Properties predicted by machine learning for known or invented materials (not calculations).

formula	functional	remark	predicted Tauc gap [eV]
a-Ti₀.₄₅Pb₀.₃₁Zr₀.₂₄O₁.₆₉	ML-r2SCAN with HSE06's shift	a learned potential made the glass; this method failed a lab check	3.7
a-Sn₀.₆₄Ga₀.₂₂Hf₀.₀₇In₀.₀₇O₁.₈₅₅	ML-r2SCAN with HSE06's shift	a learned potential made the glass; this method failed a lab check	2.5
amorphous La92Co8 oxynitride with 10% N	ML-r2SCAN with HSE06's shift	a learned potential made the glass; this method failed a lab check	3.3
a-SiCaBYOxNy (Si:Ca:B:Y = 50:27:14:9, O:N = 38:62)	ML-r2SCAN with HSE06's shift	a learned potential made the glass; this method failed a lab check	4.5
amorphous Si84Zr16 oxynitride with 19% N	ML-r2SCAN with HSE06's shift	a learned potential made the glass; this method failed a lab check	4.6
a-Ta₀.₇₇Ti₀.₁₄Na₀.₀₉O₂.₂₅	ML-r2SCAN with HSE06's shift	a learned potential made the glass; this method failed a lab check	4.5
a-HfAlOxNy (Hf:Al = 72:28, O:N = 50:50)	ML-r2SCAN with HSE06's shift	a learned potential made the glass; this method failed a lab check	3.4
a-Lu₀.₅₉Al₀.₂₅Ti₀.₁₆O₁.₅₈	ML-r2SCAN with HSE06's shift	a learned potential made the glass; this method failed a lab check	4.5
amorphous Ba56Ta44 oxide	ML-r2SCAN with HSE06's shift	a learned potential made the glass; this method failed a lab check	5.3
a-Zr₀.₆₂Ca₀.₃₈O₁.₆₂	ML-r2SCAN with HSE06's shift	a learned potential made the glass; this method failed a lab check	5.3
a-Si₀.₈₆K₀.₁₄O₁.₇₉	ML-r2SCAN with HSE06's shift	a learned potential made the glass; this method failed a lab check	7.0
a-As₀.₅Se₀.₄Si₀.₁	ML-r2SCAN with HSE06's shift	a learned potential made the glass; this method failed a lab check	1.4
amorphous Mg20Te69Se11	ML-r2SCAN with HSE06's shift	a learned potential made the glass; this method failed a lab check	0.9
amorphous Cu94Sc6 oxide	ML-r2SCAN with HSE06's shift	a learned potential made the glass; this method failed a lab check	3.2
a-ZrLaOxNy (Zr:La = 61:39, O:N = 92:8)	ML-r2SCAN with HSE06's shift	a learned potential made the glass; this method failed a lab check	4.1
amorphous Sb61S23Te16	ML-r2SCAN with HSE06's shift	a learned potential made the glass; this method failed a lab check	0.5
a-Si₅₄Te₄₆	ML-r2SCAN with HSE06's shift	a learned potential made the glass; this method failed a lab check	1.1
amorphous Sn63W28Ge9 oxide	ML-r2SCAN with HSE06's shift	a learned potential made the glass; this method failed a lab check	3.5
a-SiCaOxNy (Si:Ca = 93:7, O:N = 41:59)	ML-r2SCAN with HSE06's shift	a learned potential made the glass; this method failed a lab check	5.0
a-Si₀.₅Na₀.₄₁La₀.₀₉O₁.₃₄	ML-r2SCAN with HSE06's shift	a learned potential made the glass; this method failed a lab check	6.1
a-Se₃₈Ta₂Te₆₀	ML-r2SCAN with HSE06's shift	a learned potential made the glass; this method failed a lab check	0.6
a-Ge₃₃Sb₂₄Se₂₄Te₁₉	ML-r2SCAN with HSE06's shift	a learned potential made the glass; this method failed a lab check	0.5
amorphous Si56Ge19Zr18B7 oxide	ML-r2SCAN with HSE06's shift	a learned potential made the glass; this method failed a lab check	6.0
amorphous Ge17Ga54S29	ML-r2SCAN with HSE06's shift	a learned potential made the glass; this method failed a lab check	0.9
amorphous Al95B5 oxide	ML-r2SCAN with HSE06's shift	a learned potential made the glass; this method failed a lab check	5.6
a-HfLaOxNy (Hf:La = 70:30, O:N = 72:28)	ML-r2SCAN with HSE06's shift	a learned potential made the glass; this method failed a lab check	3.6
a-Ta₀.₆₉Ga₀.₁₆Al₀.₁₅O₂.₁₉	ML-r2SCAN with HSE06's shift	a learned potential made the glass; this method failed a lab check	4.8
amorphous As59Ge19Se22	ML-r2SCAN with HSE06's shift	a learned potential made the glass; this method failed a lab check	0.9
amorphous Bi83Si15P2 oxynitride with 44% N	ML-r2SCAN with HSE06's shift	a learned potential made the glass; this method failed a lab check	2.4
amorphous Ge81Sm13Zr6 oxide	ML-r2SCAN with HSE06's shift	a learned potential made the glass; this method failed a lab check	4.7
a-Si₀.₇₁In₀.₂₉O₁.₈₅₅	ML-r2SCAN with HSE06's shift	a learned potential made the glass; this method failed a lab check	4.3
amorphous Si88Cu12 oxide	ML-r2SCAN with HSE06's shift	a learned potential made the glass; this method failed a lab check	5.3